Machine-learning estimates, not calculations

| Formula | Theory | Work of separation [J/m²] |
|---|---|---|
| IrGe(011) on ZrTe(10-10) | ML-r2SCAN+rVV10 | 0.77 |
| I4/mcm Fe2B(211) on Pm-3m YbPd(111) | ML-r2SCAN+rVV10 | 2.58 |
| TaNi₂(112) on Ti(10-10) | ML-r2SCAN+rVV10 | 4.94 |
| Cu₂ZnSiTe₄(001) on Cu₃TaTe₄(100) | ML-r2SCAN+rVV10 | 0.85 |